Estimates for ideal, clean interfaces

Within ML-predicted r2SCAN+rVV10, bcc Li(100)/β-Lu₂Si₂O₇(010) (remark: this method failed a lab check: work of separation) is found to have an ideal work of separation of 1.45 J m⁻². WC-type ZrTe(101̄0)/bcc Mo(110) was studied in ML-predicted r2SCAN+rVV10, where its ideal work of separation equals 1.96 J m⁻². tetragonal Co₂B(101)/trigonal NiTe₂(0001) was studied in ML-predicted r2SCAN+rVV10, where its ideal work of separation equals 1.89 J m⁻². Within ML-predicted r2SCAN+rVV10, Pnnm Ti2Se(110) on P-3m1 TiSe2(0001) is found to have an ideal work of separation of 2.32 J m⁻². hexagonal WC(101̄0)/olivine-type Ca₂GeO₄(100) was studied in ML-predicted r2SCAN+rVV10 (remark: this method failed a lab check: work of separation), where its ideal work of separation equals 0.62 J m⁻². Within ML-predicted r2SCAN+rVV10, I4/mcm CuAl2(101) on P63/mmc WSe2(0001) (remark: this method failed a lab check: work of separation) is found to have an ideal work of separation of 0.37 J m⁻². β-W(110)/TaN(101̄1) [P6̄2m] was studied in ML-predicted r2SCAN+rVV10, where its ideal work of separation equals 4.44 J m⁻². rock-salt LiI(100)/cubic FeSi(100) was studied in ML-predicted r2SCAN+rVV10, where its ideal work of separation equals 0.93 J m⁻².